W12O13 (No. 1) by ML-r2SCAN+U -> κ_min 1.06 W m⁻¹ K⁻¹
N2TeTl2 (No. 12) by ML-r2SCAN+rVV10 -> κ_min 0.262 W m⁻¹ K⁻¹
CrAlS3 (No. 8) by ML-r2SCAN+rVV10 -> κ_min 0.91 W m⁻¹ K⁻¹
Bi3AsO7 (No. 20) by ML-r2SCAN -> κ_min 0.99 W m⁻¹ K⁻¹
Ca2Pt5W (I4/mmm) by ML-r2SCAN (remark: probably metallic, and in good metals electrons carry most of the heat) -> κ_min 0.657 W m⁻¹ K⁻¹
SrFeSe2F (P-1) by ML-r2SCAN+rVV10 -> κ_min 0.579 W m⁻¹ K⁻¹
Hf3C4 (No. 128) by ML-r2SCAN (remark: probably metallic, and in good metals electrons carry most of the heat) -> κ_min 1.44 W m⁻¹ K⁻¹
V3SnTe3P (No. 42) by ML-r2SCAN+rVV10 (remark: probably metallic, and in good metals electrons carry most of the heat) -> κ_min 0.594 W m⁻¹ K⁻¹
YbSc5BPd4 (No. 194) by ML-r2SCAN (remark: probably metallic, and in good metals electrons carry most of the heat) -> κ_min 0.694 W m⁻¹ K⁻¹
Sr2GeP2 (No. 14) by ML-r2SCAN+rVV10 -> κ_min 0.671 W m⁻¹ K⁻¹
PtVO4 (No. 109) by ML-r2SCAN -> κ_min 1.63 W m⁻¹ K⁻¹
Y2Ge (No. 189) by ML-r2SCAN (remark: probably metallic, and in good metals electrons carry most of the heat) -> κ_min 0.664 W m⁻¹ K⁻¹